## amorphous Zr–Se–S (6 at.% Zr, 78 at.% Se and 16 at.% S)
ML-r2SCAN with HSE06's shift results
remark: a learned potential made the glass; this method failed a lab check
predicted Tauc gap: 1.47 eV

## amorphous LaTiZrOx (La:Ti:Zr = 49:40:11)
ML-r2SCAN with HSE06's shift results
remark: a learned potential made the glass; this method failed a lab check
predicted Tauc gap: 4.60 eV

## amorphous Si86B14 oxynitride with 23% N
ML-r2SCAN with HSE06's shift results
remark: a learned potential made the glass; this method failed a lab check
predicted Tauc gap: 5.68 eV

## amorphous Hf-La-O-N (cation ratio Hf:La = 83:17, N/(N+O) = 0.32)
ML-r2SCAN with HSE06's shift results
remark: a learned potential made the glass; this method failed a lab check
predicted Tauc gap: 3.58 eV

## amorphous Si–P–Se (9 at.% Si, 19 at.% P and 72 at.% Se)
ML-r2SCAN with HSE06's shift results
remark: a learned potential made the glass; this method failed a lab check
predicted Tauc gap: 1.71 eV

## amorphous Ga–Ge–Se (20 at.% Ga, 54 at.% Ge and 26 at.% Se)
ML-r2SCAN with HSE06's shift results
remark: a learned potential made the glass; this method failed a lab check
predicted Tauc gap: 0.71 eV

## amorphous silicon magnesium aluminum oxide (Mg/(Si+Mg+Al) = 0.11, Al/(Si+Mg+Al) = 0.09)
ML-r2SCAN with HSE06's shift results
remark: a learned potential made the glass; this method failed a lab check
predicted Tauc gap: 6.90 eV

## amorphous Mo57Mg22B21 oxynitride with 50% N
ML-r2SCAN with HSE06's shift results
remark: a learned potential made the glass; this method failed a lab check
predicted Tauc gap: 3.03 eV